Surrogate-model predictions

Within ML-HSE06, the F_i defect paired with one As atom in place of a host Ti atom at nearest-neighbour distance in anatase TiO2 (I41/amd) (remark: shallow levels aren't counted) is found to have a transition level for 0/-2 relative to the VBM of 3.34 eV.
W migration by the interstitial mechanism in Ga2O3 (C2/m) (β-phase, charge 0) was studied in estimated HSE06, where its migration barrier equals 1.35 eV.
Within ML-predicted HSE06, a complex of an Al interstitial and an extra, interstitial Na atom in alpha-Al2O3 is found to have a neutral-state association energy of 2.5 eV.
A nearest-neighbor pair of interstitial hydrogen and substitutional sulfur on the oxygen sublattice in monoclinic ZrO2 (P21/c) was studied in ML-HSE06 (remark: shallow levels aren't counted), where its E_C − ε(+7/+5) equals 4.39 eV.